Rough figures, taken from calculations and perturbed at random

When substitutional Mg on the Zr site with H at an interstitial site as its nearest neighbour in baddeleyite (ZrO2) is calculated with approximate HSE06, the transition level above valence band (-1/-3) is 4.73 eV.
When a nearest-neighbor pair of an oxygen vacancy and a vacancy on the oxygen site in polar orthorhombic HfO2 is calculated with approximate HSE06, the transition level below conduction band (+4/+2) is 2.78 eV.